* SrSb₂O₆ [P1]: ML-r2SCAN meta-GGA (remark: without LO-TO splitting) ω_max(Γ) 756 cm⁻¹
* Ba₅VSnSe₃S₅ [P2₁/c]: ML-r²SCAN+U+rVV10 (remark: without LO-TO splitting) ω_max(Γ) 357 cm⁻¹
* Sc2GePdO7 [P21/m]: ML-PBE0 (remark: without LO-TO splitting) ω_max(Γ) 800 cm⁻¹
* CoAsO₄ [I4₁md]: ML-r²SCAN+U (remark: without LO-TO splitting) ω_max(Γ) 858 cm⁻¹
* Sr₁₂Al₇Bi₃N₁₂ [P2/c]: ML-HSEsol (remark: without LO-TO splitting) ω_max(Γ) 853 cm⁻¹
* KNdSe₄ [P4/nbm]: ML-r²SCAN+rVV10 (remark: without LO-TO splitting) ω_max(Γ) 255 cm⁻¹
* YPtAl₃ [Pnma]: ML-r2SCAN meta-GGA (remark: without LO-TO splitting) ω_max(Γ) 367 cm⁻¹
* Ca3BC17 [Amm2]: ML-r2SCAN meta-GGA (remark: without LO-TO splitting) ω_max(Γ) 1622 cm⁻¹
* Ba₂CrTaO₆ [Fm3̄m]: ML-r2SCAN meta-GGA (remark: without LO-TO splitting) ω_max(Γ) 791 cm⁻¹
* Zn₂Au₂O₅ [Pm]: ML-r2SCAN meta-GGA (remark: without LO-TO splitting) ω_max(Γ) 657 cm⁻¹
* BaSr₃Ti₂O₈ [Pm]: ML-r2SCAN meta-GGA (remark: without LO-TO splitting) ω_max(Γ) 772 cm⁻¹
* Cs2SmTa2BW2O15 [C2/m]: ML-r2SCAN meta-GGA (remark: without LO-TO splitting) ω_max(Γ) 1175 cm⁻¹
* Hf₂V₆Mo₂O₁₉ [R3̄m]: ML-r²SCAN+U (remark: without LO-TO splitting) ω_max(Γ) 823 cm⁻¹
* Y₆Sc₂In₂GeS₁₆ [P1̄]: ML-HSE06 hybrid DFT (remark: without LO-TO splitting) ω_max(Γ) 357 cm⁻¹
* Sc₅Ge₃S [Cm]: ML-r2SCAN meta-GGA (remark: without LO-TO splitting) ω_max(Γ) 330 cm⁻¹
* Sr₂Cd₂O(BO₃)₂ [R3̄m]: ML-r²SCAN+rVV10 (remark: without LO-TO splitting) ω_max(Γ) 1283 cm⁻¹
* benitoite-type BaTiGe₃O₉: ML-r2SCAN meta-GGA (remark: without LO-TO splitting) ω_max(Γ) 924 cm⁻¹
* Ni₄B₂Se₆O₂₅ [P3̄]: ML-r²SCAN+U (remark: without LO-TO splitting) ω_max(Γ) 1104 cm⁻¹
* Ce12Cd4Co4Te21S7 [P63]: ML-PBEsol+U (remark: without LO-TO splitting) ω_max(Γ) 297 cm⁻¹
* Ir₂SnS₅ [Pbam]: ML-r2SCAN meta-GGA (remark: without LO-TO splitting) ω_max(Γ) 401 cm⁻¹
* CHS₃ [P2₁]: ML-r²SCAN+rVV10 (remark: without LO-TO splitting) ω_max(Γ) 2406 cm⁻¹
* Ag₂BiAlS₄ [Pmn2₁]: ML-r2SCAN meta-GGA (remark: without LO-TO splitting) ω_max(Γ) 454 cm⁻¹
* Ba₄As₂O [I4/mmm]: ML-r2SCAN meta-GGA (remark: without LO-TO splitting) ω_max(Γ) 273 cm⁻¹
* Ruddlesden–Popper SrTb₂Fe₂O₇: ML-r²SCAN+U (remark: without LO-TO splitting) ω_max(Γ) 721 cm⁻¹
* Si₇NiGe₂₁N₃ [P4/mmm]: ML-r2SCAN meta-GGA (remark: without LO-TO splitting) ω_max(Γ) 626 cm⁻¹
* Ba₃PoSe₂ [P3̄m1]: ML-r²SCANh (remark: without LO-TO splitting) ω_max(Γ) 145 cm⁻¹
* BaGe(PO4)2 [C2/m]: ML-r2SCAN meta-GGA (remark: without LO-TO splitting) ω_max(Γ) 1200 cm⁻¹
* Ba₃Si₃Ge₅As₇ [P1̄]: ML-r²SCANh (remark: without LO-TO splitting) ω_max(Γ) 429 cm⁻¹
* AgV₃O₈ [P2₁/m]: ML-r2SCAN meta-GGA (remark: without LO-TO splitting) ω_max(Γ) 1018 cm⁻¹
* YRh₃C [Pm3̄m]: ML-r2SCAN meta-GGA (remark: without LO-TO splitting) ω_max(Γ) 362 cm⁻¹
* Ba₂Ca₂P₂O [P6₃/mmc]: ML-r2SCAN meta-GGA (remark: without LO-TO splitting) ω_max(Γ) 441 cm⁻¹
* KCrV₂O₇ [P2/c]: ML-r²SCAN+U (remark: without LO-TO splitting) ω_max(Γ) 988 cm⁻¹